ML-r²SCAN predicts that La₂ON in C2/c, #15 has an interband ε2 (2 eV) of 0.453. ML-r²SCAN gives Zr5As3 in Pnma an interband ε2 (2 eV) of 18.4. ML-r²SCAN gives La₆Pt₁₃Ga₄ in Fm3̄m, #225 an interband ε2 (2 eV) of 16.5. ML-r²SCAN gives CaRhAs3 in C2/m an interband ε2 (2 eV) of 16.7. ML-r²SCAN gives YNi₆GeP₄Pt₆ in P3m1, #156 an interband ε2 (2 eV) of 19.4. ML-r²SCAN predicts that Ba2Cu4In3Mg in P-4m2 has an interband ε2 (2 eV) of 12.3. ML-r²SCAN predicts that BaIr3In2 in Cmcm has an interband ε2 (2 eV) of 16.0. ML-r²SCAN gives ZnZr₃ in Fm3̄m, #225 an interband ε2 (2 eV) of 21.0. ML-r²SCAN predicts that Hf₃Pd₁₂Al in P4/mmm, #123 has an interband ε2 (2 eV) of 37.4. ML-r²SCAN predicts that Ti₆V₂Ga₂Sn in Pmmm, #47 has an interband ε2 (2 eV) of 23.7. ML-r²SCAN predicts that LaCuZnTi2 in I-4m2 has an interband ε2 (2 eV) of 21.2. ML-r²SCAN predicts that YTiAuAl in Amm2, #38 has an interband ε2 (2 eV) of 16.8. ML-r²SCAN gives ScZnGaPd₂ in Cm, #8 an interband ε2 (2 eV) of 14.6. ML-r²SCAN gives Nb3RhMo8 in Immm an interband ε2 (2 eV) of 31.9. ML-r²SCAN predicts that Dy₅AlGa₄ in P4/mmm, #123 has an interband ε2 (2 eV) of 30.1. ML-r²SCAN predicts that Ba2AgZn4Ga3 in P-4m2 has an interband ε2 (2 eV) of 19.8. ML-r²SCAN predicts that Zr₉Ti₃Co₃Ir₄Ru₂ in R3̄m, #166 has an interband ε2 (2 eV) of 24.8. ML-r²SCAN predicts that Ti₈Ga₄CN₃ in P3̄m1, #164 has an interband ε2 (2 eV) of 21.8. ML-r²SCAN+rVV10 gives BaYPtZn in R3m, #160 an interband ε2 (2 eV) of 10.1. ML-r²SCAN gives Sc2AgGe2 in P4/mbm an interband ε2 (2 eV) of 16.2. ML-r²SCAN gives BaSrMg2Pt8 in R3m an interband ε2 (2 eV) of 20.2. ML-r²SCAN predicts that Ti₄GeC₂Zn in P6̄m2, #187 has an interband ε2 (2 eV) of 15.2. ML-r²SCAN gives Tm₃Nb₈Tl₂S₈ in I4/mmm, #139 an interband ε2 (2 eV) of 15.6. ML-r²SCAN predicts that Zn₁₀BIr₁₂C in Pmma, #51 has an interband ε2 (2 eV) of 13.2.